## F-43m cadmium selenide (100) with a P6/mmm SrAg<sub>5</sub>(10-10) overlayer
ML-r2SCAN+rVV10 results
remark: this method failed a lab check
work per unit area to separate the interface into two free surfaces: 1.4 J/m²

## P4<sub>2</sub>/mnm zinc fluoride (101) with a C2/m gallium oxide (100) overlayer
ML-r2SCAN+rVV10 results
remark: this method failed a lab check
work per unit area to separate the interface into two free surfaces: 1.0 J/m²

## P-3m1 SrZn<sub>2</sub>P<sub>2</sub>(10-11) with a P-4m2 AlInAs<sub>2</sub>(001) [zincblende (100)] overlayer
ML-r2SCAN+rVV10 results
remark: this method failed a lab check
work per unit area to separate the interface into two free surfaces: 0.8 J/m²

## I4/mmm Ca<sub>2</sub>ZnN<sub>2</sub>(110) with a F-43m zinc sulfide (111)A overlayer
ML-r2SCAN+rVV10 results
remark: this method failed a lab check
work per unit area to separate the interface into two free surfaces: 1.1 J/m²